Estimated by a model fitted to DFT

crystal; space group; case; functional; migration barrier [eV]
polar orthorhombic HfO2; #29; migration of the Ti interstitial, 1+ charge state; ML-predicted r²SCAN; 2.71